# Output of a DFT surrogate for known or invented materials (not simulated directly)

ML-DFT-r2SCAN gives GdNpO5 (C2/c) a m_h* of 2.18 mₑ.

ML-r2SCAN+rVV10 gives K2ZrCl4F2 (C2/m) a m_h* of 1.97 mₑ.

ML-DFT-r2SCAN predicts that Ba2CaTeO6 (R-3) has a m_h* of 2.98 mₑ.

ML-r2SCAN+U+rVV10 predicts that KPbCrCl6 (P312) has a m_h* of 9.3 mₑ.

ML-r2SCAN+rVV10 predicts that Ca2MgSn3P2S8 (P-1) has a m_h* of 0.88 mₑ.

ML-r2SCAN+rVV10 predicts that (GeF4)2FPO3·F2O (P21/c) has a m_h* of 37 mₑ.

ML-DFT-r2SCAN gives Sr10N5Br4I (R-3m) a m_h* of 17.1 mₑ.

ML-r2SCAN+U gives Lu3Ti3Te2O16 (Cm) a m_h* of 8.2 mₑ.

ML-DFT-r2SCAN predicts that BaIn2O4 (P21/c) has a m_h* of 2.89 mₑ.

ML-DFT-r2SCAN gives K2Mo3O10 (C2/c) a m_h* of 12.5 mₑ.

ML-DFT-r2SCAN gives Li4NbN3 (Cmc21) a m_h* of 2.12 mₑ.

ML-r2SCAN+rVV10 predicts that Cs6AlCuSn2P18 (P21/c) has a m_h* of 5.3 mₑ.

ML-r2SCAN+U predicts that CuHgO2 (P41212) has a m_h* of 3.8 mₑ.

ML-r2SCAN+rVV10, without spin-orbit coupling, averaged at 300 K, over all directions predicts that CHKN4O (P21/c) has an average hole effective mass of 12.3 mₑ.

ML-r2SCAN+rVV10 gives C18H10ClN3O3 (P-1) a m_h* of 7.7 mₑ.

ML-DFT-r2SCAN gives CaBeP2O7 (P-1) a m_h* of 8.0 mₑ.

ML-DFT-r2SCAN predicts that Ba4Si2NiAgO10 (Cmcm) has a m_h* of 3.7 mₑ.

ML-DFT-r2SCAN gives Sr2ScRuO6 (Fm-3m) a m_h* of 2.00 mₑ.

ML-r2SCAN+U predicts that Zn6TiO8 (Fm-3m) has a m_h* of 1.35 mₑ.

ML-r2SCAN+rVV10 gives Sr2CaBrClO2 (P1) a m_h* of 6.5 mₑ.

ML-r2SCAN+U predicts that Li5Mn7O16 (P2/m) has a m_h* of 6.6 mₑ.

ML-DFT-r2SCAN gives Li2ZnF4 (P4122) a m_h* of 6.6 mₑ.

ML-r2SCAN+rVV10 gives C24H35Sc2NO5 (P1) a m_h* of 13.6 mₑ.

ML-HSE06 with spin-orbit coupling where it matters, averaged at 300 K, over all directions predicts that KBiCl4 (Cm) has a ⟨m_h*⟩ (HSE06) of 2.39 mₑ.